Properties predicted by machine learning for possibly hypothetical materials (not first-principles results):

ML-r2SCAN+U run on MnAlF5 [#71] finished: energy offset of the next same-spin conduction band = 1.00 eV
ML-DFT (r2SCAN) run on Ce2ThSe6 [#71] finished: energy offset of the next same-spin conduction band = 0.00 eV
ML-r2SCAN+U run on CsFe3P3O8F6 [C2/c] finished: energy offset of the next same-spin conduction band = 0.01 eV
ML-r2SCAN+U run on Mn2FeNbO6 [#146] finished: energy offset of the next same-spin conduction band = 0.01 eV
ML-r2SCAN+U run on Sr2AlMoO6 [I4/mmm] finished: energy offset of the next same-spin conduction band = 0.15 eV
ML-r2SCAN+U run on Zr2Mn9O13 [#2] finished: energy offset of the next same-spin conduction band = 0.69 eV
ML-r2SCAN+rVV10 run on C8H2Cu2N12O [#15] finished: energy offset of the next same-spin conduction band = 0.01 eV
ML-r2SCAN+U run on Cu2Ga3V(PO4)6 [#1] finished: energy offset of the next same-spin conduction band = 0.13 eV
ML-r2SCAN+U run on Ni2MnGeO6 [#148] finished: energy offset of the next same-spin conduction band = 0.21 eV
ML-r2SCAN+rVV10 run on HfThMgMnTe6 [P21/m] finished: energy offset of the next same-spin conduction band = 0.14 eV
ML-r2SCAN+U run on Tl2MgMnF6 [#123] finished: energy offset of the next same-spin conduction band = 0.60 eV
ML-DFT (r2SCAN) run on Li2CaGd4Hf2S14 [#43] finished: energy offset of the next same-spin conduction band = 0.04 eV
ML-r2SCAN+U run on BaLa5Cr5SnO18 [#143] finished: energy offset of the next same-spin conduction band = 0.03 eV
ML-r2SCAN+rVV10 run on Gd4OsBr4 [#15] finished: energy offset of the next same-spin conduction band = 0.02 eV
ML-r2SCAN+rVV10 run on LaCeO2Br2 [#99] finished: energy offset of the next same-spin conduction band = 0.17 eV
ML-r2SCAN+rVV10 run on EuTl5H2Br9 [#26] finished: energy offset of the next same-spin conduction band = 0.28 eV
ML-r2SCAN+U+rVV10 run on GdScWO6 [#150] finished: energy offset of the next same-spin conduction band = 0.03 eV
ML-r2SCAN+U run on Sr2ScNpO6 [Pnma] finished: energy offset of the next same-spin conduction band = 0.00 eV
ML-DFT (r2SCAN) run on Na2Cr2SnSe6 [#12] finished: energy offset of the next same-spin conduction band = 0.10 eV
ML-r2SCAN+U run on SrCrHf4O10 [#130] finished: energy offset of the next same-spin conduction band = 0.06 eV
ML-r2SCAN+U run on SrMoSi2O7 [#5] finished: energy offset of the next same-spin conduction band = 1.73 eV
ML-r2SCAN+rVV10 run on RbEu2I5 [#14] finished: energy offset of the next same-spin conduction band = 0.05 eV
ML-r2SCAN+U+rVV10 run on VI3 [#2] finished: energy offset of the next same-spin conduction band = 0.03 eV
ML-DFT (r2SCAN) run on BaEu(SO4)2 [#12] finished: energy offset of the next same-spin conduction band = 1.04 eV
ML-r2SCAN+U+rVV10 run on CuBe3O4 [#121] finished: energy offset of the next same-spin conduction band = 1.68 eV
ML-DFT (r2SCAN) run on Yb2CuGe4O12 [#2] finished: energy offset of the next same-spin conduction band = 0.15 eV
ML-r2SCAN+rVV10 run on Rb2Cr2Ge2Pd2S9 [#11] finished: energy offset of the next same-spin conduction band = 0.05 eV
ML-DFT (r2SCAN) run on Sr5Co2N6 [#15] finished: energy offset of the next same-spin conduction band = 0.02 eV
ML-r2SCAN+U run on Mn4CrF10 [R-3m] finished: energy offset of the next same-spin conduction band = 0.82 eV
ML-r2SCAN+U run on YMo2SbO9 [#15] finished: energy offset of the next same-spin conduction band = 0.01 eV
ML-r2SCAN+rVV10 run on V(P4H6N8)(N3)2 [#2] finished: energy offset of the next same-spin conduction band = 0.16 eV
ML-r2SCAN+U run on LiVPO4 [#63] finished: energy offset of the next same-spin conduction band = 0.15 eV